# A fitted model's guesses for real and hypothetical materials

Calculations on Sr2La2O5(110) [Cmce, No. 64] with ML-DFT-r2SCAN yield an E_vac − E_VBM of 4.33 eV. With ML-DFT-r2SCAN, we obtain for BaSeO4(011) [P2_1/c, No. 14] an E_vac − E_VBM of 7.36 eV. Calculations on Ba2Sr3V10O30(001) [Pbcn, No. 60] with ML-DFT-r2SCAN yield an E_vac − E_VBM of 7.22 eV. Calculations on the (010) surface of Ca2V2Ti3O10 [Cmce] with ML-DFT-r2SCAN yield an E_vac − E_VBM of 2.97 eV. Calculations on Cs2AgSbO4(11-1) [Cm, No. 8] with ML-DFT-r2SCAN yield an E_vac − E_VBM of 3.85 eV. With ML-DFT-r2SCAN, we obtain for the (001) surface of BaZn2N2 [I41/amd] an E_vac − E_VBM of 2.87 eV. With ML-DFT-r2SCAN, we obtain for SrPb4O9(001) [Pmmn, No. 59] an E_vac − E_VBM of 6.75 eV. Calculations on the (11-20) surface of Na2S2 [P-62m] with ML-DFT-r2SCAN yield an E_vac − E_VBM of 3.09 eV. With ML-DFT-r2SCAN, we obtain for the (0001) surface of LiTaWO6 [P-31c] an E_vac − E_VBM of 7.99 eV. With ML-DFT-r2SCAN, we obtain for Tl2Au4Te3(101) [Pmmn, No. 59] an E_vac − E_VBM of 4.69 eV. With ML-DFT-r2SCAN, we obtain for Al2S3(10-10) [P31c, No. 159] an E_vac − E_VBM of 6.53 eV. With ML-DFT-r2SCAN, we obtain for Al2CrO5(101) [Cmcm, No. 63] an E_vac − E_VBM of 5.83 eV. Calculations on Cu4TiSe4(111) [P-1, No. 2] with ML-r2SCAN+rVV10 yield an E_vac − E_VBM of 5.17 eV. Calculations on the (120) surface of LiPd4O5 [P42/m] with ML-DFT-r2SCAN yield an E_vac − E_VBM of 5.26 eV. Calculations on Si2Te3(11-20) [P-31m, No. 162] with ML-r2SCAN+rVV10 yield an E_vac − E_VBM of 5.06 eV. Calculations on Na3GaO3(11-1) [C2/m, No. 12] with ML-DFT-r2SCAN yield an E_vac − E_VBM of 4.22 eV. Calculations on MoO2Cl2·H2O(010) [Pmn2_1, No. 31] with ML-r2SCAN+rVV10 yield an E_vac − E_VBM of 7.68 eV. With ML-r2SCAN+rVV10, we obtain for BaAgVS4(100) [P2_1/m, No. 11] an E_vac − E_VBM of 5.71 eV. With ML-DFT-r2SCAN, we obtain for Na2GeH6(111) [Fm-3m, No. 225] an E_vac − E_VBM of 4.46 eV. With ML-r2SCAN+D4, we obtain for Y2Te3(0001) [P-3m1, No. 164] an E_vac − E_VBM of 6.20 eV. Calculations on FeCr(BO3)2(10-14) [R-3, No. 148] with ML-r2SCAN+U+rVV10 yield an E_vac − E_VBM of 6.90 eV. With ML-DFT-r2SCAN, we obtain for AgHgInS3(110) [C222_1, No. 20] an E_vac − E_VBM of 5.95 eV. With ML-DFT-r2SCAN, we obtain for K2MgGe4O10(010) [P2_1/c, No. 14] an E_vac − E_VBM of 5.75 eV. With ML-DFT-r2SCAN, we obtain for CaGa2SnN4(101) [P-42_1c, No. 114] an E_vac − E_VBM of 4.26 eV. With ML-DFT-r2SCAN, we obtain for the (10-13) surface of PbPa2O6 [P-3m1] an E_vac − E_VBM of 6.10 eV. Calculations on CuSc2AsS2(116) [I-4m2, No. 119] with ML-DFT-r2SCAN yield an E_vac − E_VBM of 4.67 eV. Calculations on tungsten bronze K2LaNb5O15(310) with ML-DFT-r2SCAN yield an E_vac − E_VBM of 6.16 eV. With ML-DFT-r2SCAN, we obtain for the (010) surface of YGa2N3 [Cmc21] an E_vac − E_VBM of 4.26 eV. With ML-DFT-r2SCAN, we obtain for YZr3N5(10-1) [C2/m, No. 12] an E_vac − E_VBM of 4.07 eV. Calculations on CaAu2S4(010) [Cccm, No. 66] with ML-DFT-r2SCAN yield an E_vac − E_VBM of 5.26 eV. Calculations on CrVBO5(010) [C2/c, No. 15] with ML-DFT-r2SCAN yield an E_vac − E_VBM of 5.62 eV. With ML-DFT-r2SCAN, we obtain for Zn2OS(11-20) [R3m, No. 160] an E_vac − E_VBM of 6.14 eV.